Wherever a method is named below, the value is a machine-learned estimate of what it would give, not a calculation or measurement. Some random noise has been added.

The estimated HSE06 functional places the E_bind for neutral pair from neutral constituents (positive if bound) for Bi on O's site next to Hf on Zr's site in monoclinic ZrO2 (P21/c) at -0.7 eV.
With the estimated HSE06 functional, the binding energy (isolated defects minus complex) for neutral pair from neutral constituents for the N_{i}-S_{P} associate in zinc blende gallium phosphide (F-43m, cubic) works out to about 1.4 eV.
As for a complex of a bismuth-for-selenium substitution and a phosphorus-for-selenium substitution (Bi(Se)–P(Se)) in zinc-blende ZnSe, the pairing energy (neutral pair from neutral constituents, > 0 is attractive) with estimated HSE06 comes out at about 0.53 eV.
For the Cu interstitial neighboring the vanadium interstitial in wurtzite beryllia, we find the estimated HSE06 binding energy for neutral pair from neutral constituents (energy cost of separating the pair) to be about 0.36 eV.
For a substitutional O impurity at the P site adjacent to a F interstitial in gallium monophosphide (GaP), the association energy for neutral pair from neutral constituents (isolated defects minus complex) expected from estimated HSE06 is 2.6 eV.
Evaluating the defect-pair binding energy for an adsorbed Al atom directly beside the vanadium adatom in monolayer MoSe2 (remark: all defects neutral) with estimated HSE06 gives 2.4 eV.
Result for a Cl–Zr defect pair (Cl(i)–Zr(i)) in monoclinic zirconia (P2_1/c, monoclinic), estimated HSE06 level, E_bind (neutral defects, energy cost of separating the pair): about 4.32 eV.
The binding energy (positive if they attract) (between neutral defects) for the N$_{i}$–Fe$_{Hf}$ pair in HfSiO$_{4}$ (hafnium silicate) (I4$_{1}$/amd, #141), according to estimated HSE06, is about 3.14 eV.
The table lists the estimated HSE06 pairing energy (neutral pair from neutral constituents, positive means attraction) for a Te–Sb defect pair (Te<sub>O</sub>–Sb<sub>Zn</sub>) in InGaZnO<sub>4</sub> (IGZO) (P2/m, alloy in an ordered configuration) as about -0.06 eV.
Going by estimated HSE06, the binding energy (positive if they attract) (between neutral defects) for a Cl–P defect pair (Cl_{i}–P_{Al}) in B3 aluminum arsenide should be 0.9 eV.
For a native W interstitial neighboring a Bi atom occupying a Se lattice site in 2H-WSe2 (P6_3/mmc, hexagonal), we find the estimated HSE06 association energy (isolated defects minus complex) for neutral pair from neutral constituents to be 0.67 eV.
